TiGa<sub>8</sub>Mn<sub>3</sub> [P3m1, trigonal]; ML-DFT (r2SCAN); magnetic moment per atom: 0.002 μB/atom